Estimates, from a fitted model

For each compound: ML-estimated fundamental band gap [eV]; ML-estimated Debye temperature [kelvins]; ML-estimated formation energy [eV/atom]; ML-estimated highest optical phonon frequency [cm^-1]
YNaSe<sub>2</sub>: 3.23 267 -1.95 201
Ba<sub>4</sub>Lu<sub>3</sub>H<sub>2</sub>W<sub>3</sub>N<sub>11</sub>: 2.27 292 -1.14 1475
Na<sub>0.8</sub>Rb<sub>0.2</sub>Br: 6.72 191 -1.90 154
YCd3P3: 1.08 286 -0.63 300
KCeS<sub>1.8</sub>Sr<sub>0.2</sub>: 1.69 246 -2.06 276
CoV<sub>2</sub>Ba<sub>2</sub>O<sub>8</sub>: 2.06 349 -2.70 928
MgTa2Ni3O9: 3.45 502 -2.38 816
Cl0.15B0.85: 3.19 1019 -0.45 1087
HgGa<sub>2</sub>Te<sub>4</sub>: 1.30 178 -0.38 215
ScCu(AsSe3)2: 1.02 197 -0.58 300
CsY(TeS3)2: 1.94 183 -0.86 398
AsPbS3: 1.86 188 -0.30 401
GaSb0.59As0.41: 0.72 295 -0.29 257
Na2Pb3C3O9F2: 4.33 281 -1.76 1481
Fdd2 Ga<sub>2</sub>Na<sub>2</sub>GeO<sub>6</sub>: 4.49 402 -2.13 849
Li2CuB0.06Sb0.94S3: 1.84 263 -0.82 514